Estimated by a model fitted to DFT

{"compound": "W (100) [Im-3m] covered by tetragonal Ir3Si (001)", "method": "estimated r²SCAN+rVV10", "work of separation W_sep [J/m2]": 6.52}
{"compound": "orthorhombic Pb3O4 (100) covered by cubic HoRh (110)", "method": "estimated r²SCAN+rVV10", "remark": "this method failed a lab check: work of separation", "work of separation W_sep [J/m2]": 3.1}
{"compound": "rhombohedral LaCuO2 (11-20) covered by hexagonal YCo5 (11-21)", "method": "estimated r²SCAN+rVV10", "remark": "this method failed a lab check: work of separation", "work of separation W_sep [J/m2]": 1.65}
{"compound": "hexagonal BaAgSb (10-12) covered by hexagonal AlN (10-10)", "method": "estimated r²SCAN+rVV10", "work of separation W_sep [J/m2]": 1.3}
{"compound": "cubic YPt2 (110) covered by cubic HoTl (100)", "method": "estimated r²SCAN+rVV10", "work of separation W_sep [J/m2]": 3.7}
{"compound": "Cmcm Zr3AlN(010) on Cmcm YSi(001)", "method": "estimated r²SCAN+rVV10", "work of separation W_sep [J/m2]": 2.57}
{"compound": "orthorhombic Ge2ON2 (110) covered by trigonal La2O3 (01-11)", "method": "estimated r²SCAN+rVV10", "work of separation W_sep [J/m2]": 2.04}
{"compound": "tetragonal SrGa4 (112) covered by hexagonal Hf (10-10)", "method": "estimated r²SCAN+rVV10", "work of separation W_sep [J/m2]": 2.6}